Mg3ZnSe4 [P-43m] by ML-r2SCAN+rVV10 => highest zone-center longitudinal optical phonon frequency 338 cm⁻¹
orthorhombic yttrium manganese gallium oxide (YMnGaO₅) [Pbam] by ML-r2SCAN+U => highest zone-center longitudinal optical phonon frequency 755 cm⁻¹
triclinic EuHg₃HBr₃ [P1] by ML-r2SCAN => highest zone-center longitudinal optical phonon frequency 1074 cm⁻¹
BaCaAg2P2 [P-3m1] by ML-r2SCAN => highest zone-center longitudinal optical phonon frequency 278 cm⁻¹
tetragonal copper cobalt iron fluoride (CuCoFeF₆) [P4₂nm] by ML-r2SCAN+U => highest zone-center longitudinal optical phonon frequency 522 cm⁻¹
tetragonal intermetallic Ta₂PtRuSn₂ [I4̄2d] by ML-r2SCAN => highest zone-center longitudinal optical phonon frequency 262 cm⁻¹
monoclinic Ag₂InGaTe₂Se₂ [C2] by ML-r2SCAN+rVV10 => highest zone-center longitudinal optical phonon frequency 240 cm⁻¹
SbGeF6 [P-1] by ML-r2SCAN+rVV10 => highest zone-center longitudinal optical phonon frequency 634 cm⁻¹
ZnGaCu2SnBS6 [C2/c] by ML-r2SCAN => highest zone-center longitudinal optical phonon frequency 713 cm⁻¹
monoclinic Pr₃Ge₂O₈Br [C2/c] by ML-r2SCAN => highest zone-center longitudinal optical phonon frequency 836 cm⁻¹
SnGeSe2 [Pmc21] by ML-r2SCAN+rVV10 => highest zone-center longitudinal optical phonon frequency 228 cm⁻¹
HfMnS3 [Pnma] by ML-r2SCAN+rVV10 => highest zone-center longitudinal optical phonon frequency 365 cm⁻¹
rhombohedral MnHf₄(SbO₄)₆ [R3̄] by ML-r2SCAN+U => highest zone-center longitudinal optical phonon frequency 834 cm⁻¹
rhombohedral Ba₂Zn(ScO₃)₂ [R3̄m] by ML-r2SCAN => highest zone-center longitudinal optical phonon frequency 706 cm⁻¹
triclinic sodium ytterbium fluoride (NaYbF₄) [P1] by ML-r2SCAN+U => highest zone-center longitudinal optical phonon frequency 512 cm⁻¹
cubic neodymium cobalt zirconium oxide (Nd₂CoZrO₆) [P2₁3] by ML-r2SCAN+U => highest zone-center longitudinal optical phonon frequency 675 cm⁻¹
orthorhombic BiSBr [Pnma] by ML-r2SCAN+rVV10 => highest zone-center longitudinal optical phonon frequency 302 cm⁻¹
LiTa3O8 [Cmcm] by ML-r2SCAN => highest zone-center longitudinal optical phonon frequency 996 cm⁻¹
orthorhombic scandium vanadium cobalt antimonide (ScVCo₂Sb₂) [Pmn2₁] by ML-r2SCAN => highest zone-center longitudinal optical phonon frequency 332 cm⁻¹
tetragonal copper zinc aluminum sulfide (CuZn₂AlS₄) [I4̄2m] by ML-r2SCAN+rVV10 => highest zone-center longitudinal optical phonon frequency 472 cm⁻¹
tetragonal strontium lanthanum selenide (SrLa₂Se₄) [I4̄2d] by ML-r2SCAN+rVV10 => highest zone-center longitudinal optical phonon frequency 208 cm⁻¹
tetragonal beryllium cadmium tin antimonide (BeCdSn₂Sb₄) [I4̄] by ML-r2SCAN+rVV10 => highest zone-center longitudinal optical phonon frequency 435 cm⁻¹
orthorhombic erbium dysprosium sulfide (ErDyS₃) [Pnma] by ML-r2SCAN => highest zone-center longitudinal optical phonon frequency 349 cm⁻¹
orthorhombic ZrH₇C₄NO₃ [C222₁] by ML-r2SCAN+rVV10 => highest zone-center longitudinal optical phonon frequency 3466 cm⁻¹